Calculated results with some random noise added

Within approximate r²SCAN, interstitial Ga diffusion in hexagonal BN (q=+1) is found to have a migration barrier within the (0 0 1) plane of 0.16 eV.
Within approximate r²SCAN, Va_O-mediated S_O diffusion in wurtzite BeO (q=+2) is found to have a migration barrier within the (0 0 1) plane of 3 eV.
Within approximate r²SCAN, interstitial Ag diffusion in rutile TiO2 (q=+1) is found to have an E_mig along [0 0 1] of 0.6 eV.
Interstitial N diffusion in rutile GeO2 (q=+1) was studied in approximate r²SCAN, where its three-dimensional migration energy equals 0.86 eV.